ML-r2SCAN+U gives monoclinic Cs₃RbBe₂Br₃F₁₇ (No. 5) an estimated band gap of 3.59 eV.

ML-r2SCAN+rVV10 predicts that triclinic SnP₂H₈I₁₂Cl₉ (No. 2) has an estimated band gap of 0.66 eV.

ML-r2SCAN+rVV10 predicts that monoclinic NaBi(SO₄)₂ (No. 11) has an estimated band gap of 4.91 eV.

ML-r2SCAN+U gives orthorhombic Mn₂TiO₆ (No. 58) an estimated band gap of 1.23 eV.

ML-r²SCAN gives orthorhombic BaPt₂Si₄ (No. 36) an estimated band gap of 0.00 eV.

ML-r²SCAN gives orthorhombic Na₃Yb₂HfH₁₁ (No. 44) an estimated band gap of 0.07 eV.

ML-r²SCAN gives K3Pa2O5F2 (I4/mmm) an estimated band gap of 0.00 eV.

ML-r2SCANh gives Ag2PdO4 (P21/c) an estimated band gap of 0.81 eV.

ML-r²SCAN predicts that orthorhombic YHf₂N₃ (No. 71) has an estimated band gap of 0.00 eV.

ML-r2SCAN+rVV10 predicts that Ag2CdSnO2Se2 (Fmm2) has an estimated band gap of 0.00 eV.

ML-r2SCAN+rVV10 predicts that VZr2 (P6/mmm) has an estimated band gap of 0.00 eV.

ML-r2SCAN+U predicts that Ni2IrO5 (C2/m) has an estimated band gap of 0.00 eV.